Estimates, from a fitted model

For each compound: ML-estimated Poisson's ratio; ML-estimated incompressibility [GPa]; ML-estimated Vickers hardness [HV]; ML-estimated thermal conductivity κ [W/(m K)]; ML-estimated Debye temperature [kelvin]
Zn₂Sb₂AsBr₇ is 0.29 16 98 0.496 140
Eu2HoNbO7 is 0.28 150 1001 1.62 410
Fe₀.₉₅Co₀.₀₅ is 0.30 160 274 62 460
RbNdSnSe₄ is 0.26 21 170 0.77 160
Tl₁.₂P₀.₈S₃ is 0.29 19 77 0.75 160
RbI₀.₇₅Cl₀.₂₅ is 0.30 13 9.9 1.56 120
Ni0.2Rh0.8C0.98 is 0.33 240 1182 15.0 450
Cu₃Pb is 0.34 100 358 61 230
Cmmm Mn₂GaSe₂ is 0.28 38 221 3.42 210
ZnKNi₂N₂ is 0.29 76 609 19.8 330
F₂ is 0.27 4.0 53 2.33 160
Ba2InRh9 is 0.33 130 397 12.1 250
La₀.₁Ho₂.₉TaO₇ is 0.26 150 914 1.18 430
Ta3Ga2 is 0.26 190 995 19.6 330
Fm3̄m CrCoPd is 0.30 170 246 24.8 390
P3W5 is 0.31 280 1287 13.6 360
Li₄BH₁₀As₃ is 0.25 17 178 1.51 310
ZnMnWO₆ is 0.31 160 827 2.58 420
Ta₃Se₃.₉₂S₀.₀₈ is 0.24 90 474 1.50 230
Sc₃Ti₂ is 0.30 69 158 9.5 350
F17Rb5Sb4 is 0.28 18 100 0.83 190
(NZr₄)₂SbCl₆ is 0.28 80 541 3.12 300
C₂HoSi₂ is 0.22 140 836 26.1 540
Nb₂Ge₀.₃₁S₀.₆₉C is 0.27 200 571 18.4 460
Ni₂Fe is 0.30 180 148 131 450
Hg3PdI6Cl2 is 0.31 15 59 0.497 99
Hg0.8Zn0.2O is 0.36 57 234 2.12 160
dichromium carbide (Pbcn) is 0.23 240 1447 9.9 660
SiO1.75S0.25 is 0.17 41 951 5.2 510
Hf₂Zr₃BC₅N₃ is 0.23 210 2411 17.6 580
SrTm₂Ga₂O₇ is 0.28 160 978 2.62 470
P3̄m1 Sr₃CaGe₂O₆ is 0.27 75 577 1.65 350